Within ML-HSEsol, Ca₃LaSb₃ (P2₁3) (remark: without LO-TO splitting) is found to have a highest zone-center phonon frequency of 195 cm-1. Within ML-r2SCAN+rVV10, Na₃PaGe₂Se₆ (C2/m) (remark: without LO-TO splitting) is found to have a highest zone-center phonon frequency of 227 cm-1. Within ML-r2SCAN+rVV10, TiP₂O₆F₂ (P-3) (remark: without LO-TO splitting) is found to have a highest zone-center phonon frequency of 1182 cm-1. Ca₅ZnO₆ (C2) was studied in ML-r2SCAN (remark: without LO-TO splitting), where its highest zone-center phonon frequency equals 508 cm-1. SiAg2As7Pt14 (P-62m) was studied in ML-r2SCAN (remark: without LO-TO splitting), where its highest zone-center phonon frequency equals 317 cm-1. In(NH₃)Br₃ (P-1) was studied in ML-r2SCAN+rVV10 (remark: without LO-TO splitting), where its highest zone-center phonon frequency equals 3440 cm-1. BaTm₂NiO₅ (Pnma) was studied in ML-r2SCAN+U (remark: without LO-TO splitting), where its highest zone-center phonon frequency equals 657 cm-1. Within ML-r2SCAN+U, Fe₃(PO₄)₂ (P2₁/c) (remark: without LO-TO splitting) is found to have a highest zone-center phonon frequency of 1130 cm-1. TlDyS₂ (R-3m) was studied in ML-r2SCAN+rVV10 (remark: without LO-TO splitting), where its highest zone-center phonon frequency equals 273 cm-1. Within ML-r2SCAN+rVV10, CsYCdS₃ (Cmcm) (remark: without LO-TO splitting) is found to have a highest zone-center phonon frequency of 322 cm-1. Within ML-r2SCAN+U, Mn₁₆TiSi₁₅O₄₈ (P1) (remark: without LO-TO splitting) is found to have a highest zone-center phonon frequency of 1094 cm-1. Cu2GePbF8 (P21/c) was studied in ML-r2SCAN+rVV10 (remark: without LO-TO splitting), where its highest zone-center phonon frequency equals 601 cm-1. Within ML-r2SCAN, Hf₂Mn₂PbO₉ (Pmmn) (remark: without LO-TO splitting) is found to have a highest zone-center phonon frequency of 781 cm-1. NaSiAsS (P-1) was studied in ML-r2SCANh (remark: without LO-TO splitting), where its highest zone-center phonon frequency equals 541 cm-1. CaMnBeP₂ (P2₁/m) was studied in ML-r2SCAN (remark: without LO-TO splitting), where its highest zone-center phonon frequency equals 533 cm-1. Within ML-r2SCAN+U, MnFeSiO₅ (Pnnm) (remark: without LO-TO splitting) is found to have a highest zone-center phonon frequency of 1031 cm-1. Within ML-r2SCAN, Ba3Al2N4 (P21/c) (remark: without LO-TO splitting) is found to have a highest zone-center phonon frequency of 713 cm-1. Nb₄Fe₃Ni₂CN₂ (P1) was studied in ML-r2SCAN (remark: without LO-TO splitting), where its highest zone-center phonon frequency equals 775 cm-1. Y₄O₇ (P-1) was studied in ML-r2SCAN (remark: without LO-TO splitting), where its highest zone-center phonon frequency equals 801 cm-1. Ga₃CrO₆ (P-4m2) was studied in ML-r2SCAN+U (remark: without LO-TO splitting), where its highest zone-center phonon frequency equals 746 cm-1. La₂Ti₄O₁₁ (P6₃/m) was studied in ML-r2SCAN (remark: without LO-TO splitting), where its highest zone-center phonon frequency equals 814 cm-1. Within ML-r2SCANh, Zn₂Sn₃O₈ (P4/mmm) (remark: without LO-TO splitting) is found to have a highest zone-center phonon frequency of 708 cm-1. YNi₄Au₈ (I4/mmm) was studied in ML-r2SCAN (remark: without LO-TO splitting), where its highest zone-center phonon frequency equals 238 cm-1. Within ML-r2SCANh, Sr₄Ca₃Al₂Si₃S₁₆ (I-4) (remark: without LO-TO splitting) is found to have a highest zone-center phonon frequency of 581 cm-1.